Provenance: each value below was estimated by a machine-learned model emulating the named method, and none was calculated or measured. Some random noise has been added.

Note that the ML-HSE06 pairing energy (isolated neutral defects minus neutral pair, positive if bound) for a defect pair in SiGe, ordered as zinc blende (the real alloy is random) with the Fe interstitial next to substitutional W on the Ge site is 1.8 eV.
As for monolayer WSe2 containing the Bi_Se substitutional defect and the Zr_W substitutional defect as nearest neighbours, the pair binding strength (energy by which the neutral pair lies below its separate neutral constituents) with ML-HSE06 comes out at 0.76 eV.
The neutral complex binding energy obtained with ML-HSE06 for a complex of the Ta interstitial and substitutional Ba on the Si site at nearest-neighbour separation in SiGe is about 2.5 eV.
As for the Bi_Se substitutional defect paired with a vacancy on the Mo sublattice at nearest-neighbour distance in monolayer MoSe2, the binding energy (drop in energy from two distant neutral defects to one neutral pair) with ML-HSE06 comes out at about 1.8 eV.
With the ML-HSE06 functional, the trap binding energy (last interstitial only, all species neutral, positive if trapped) for the defect in germanium made by adding an interstitial B atom to the vacancy-dopant cluster SnV works out to 4.77 eV.
The ML-HSE06 value of the defect-pair binding energy for substitutional Sb on the Te site immediately neighbouring W substituting for Zn in ZnTe (remark: all defects neutral) is about 2.3 eV.
Checked the ML-HSE06 total binding energy for a vacant site bordered by one As and one Ga in substitutional positions in silicon (remark: all defects neutral) and got about 3.3 eV.
With exchange and correlation described by ML-r2SCAN, the segregation energy for the P_Si substitutional defect at the buried interface of TiOs (relaxed from COD 1537945)-covered Si(111) (remark: an idealized interface) is about -0.7 eV.
Using ML-r2SCAN, we find that the segregation energy per atom (most stable interface position minus a position inside the semiconductor) for one Sb atom in place of a host Si atom at the plane of contact between PdTe and SiGe(001) (remark: an idealized interface) is about -1.06 eV.
According to ML-HSE06, the defect binding energy (pair and separate parts all uncharged, positive means bound) for the first-neighbour pair formed by the P_Sn substitutional defect and a single Sn vacancy in rutile SnO2 equals 3.2 eV.
When WC-ended W2C(110) (ζ-Fe2N structure) covered first with an amount of F equivalent to 3/4 ML and then with W(110) (remark: not checked against measurements) is treated with ML-r2SCAN, the relaxed separation energy per unit area is 0.7 J/m2.
When an interstitial Ag atom placed at the Sr-on-Si(111) interface (remark: an idealized interface) is treated with ML-r2SCAN, the interfacial segregation energy is about -3.13 eV.
This section concerns Mg substituting for Ge and Sc at a site normally held by Ge on neighbouring sites in SiGe, ordered as zinc blende (the real alloy is random), whose complex binding energy (sum of the two neutral formation energies minus that of the neutral pair) in ML-HSE06 is 0.7 eV.
